{"formula": "orthorhombic SiRe₂O₆", "sg": "#60", "xc": "ML-hybrid DFT (HSE06)", "estimated VBM–CBM gap [eV]": 1.69}
{"formula": "monoclinic Ca₂Rh₂Si", "sg": "#15", "xc": "ML-DFT (r2SCAN)", "shear modulus of elasticity [GPa]": 33.8}
{"formula": "GeBr3", "sg": "P-1", "case": "at 300 K", "xc": "ML-r²SCAN+U+rVV10", "isotopically pure κph [W/m·K]": 0.41}
{"formula": "monoclinic PtZnSi₂O₆", "sg": "#15", "case": "(110) face, from the bulk band edges", "xc": "ML-DFT (r2SCAN)", "ionisation energy [eV]": 6.40}
{"formula": "tetragonal LiLa₄Co₂CuGe₄", "sg": "#107", "case": "(101) face", "xc": "ML-r²SCAN+rVV10", "WF [eV]": 2.98}
{"formula": "interface of Si₁₋ₓGeₓ (x = 0.1875) with Si₁₋ₓSnₓ (x = 0.125), coherently strained to (001)-oriented Si₀.₆₈₇₅Ge₀.₃₁₂₅", "xc": "ML-HSE06 + spin-orbit coupling", "remark": "this method failed a lab check", "conduction band lineup (Si₀.₈₇₅Sn₀.₁₂₅ measured from Si₀.₈₁₂₅Ge₀.₁₈₇₅) [eV]": 0.02}
{"formula": "cubic Li₂MgSi", "sg": "#215", "xc": "ML-r²SCAN, quasi-harmonic to first order", "mean linear thermal expansion coefficient at 300 K from r2SCAN [ppm/°C]": 26.3}
{"formula": "ScY2B6", "sg": "P6/mmm", "case": "(11-21) surface", "xc": "ML-DFT (r2SCAN)", "surface energy γ [J/m²]": 2.09}
{"formula": "tetragonal Ba₂IrO₄", "sg": "#142", "xc": "ML-DFT (r2SCAN)", "shear modulus of elasticity [GPa]": 50}
{"formula": "monoclinic YSF", "sg": "#12", "xc": "ML-r²SCAN+rVV10", "effective mass of electrons [m_0]": 0.88}
{"formula": "orthorhombic Ce₄HN₂Cl₃F₂", "sg": "#72", "xc": "ML-r²SCAN+U", "remark": "without LO-TO splitting", "top zone-centre optical mode [cm-1]": 1378}
{"formula": "orthorhombic Ta₁₂Si₄Ge₂C₉", "sg": "#72", "xc": "ML-DFT (r2SCAN)", "ΔHf [eV atom⁻¹]": -0.49}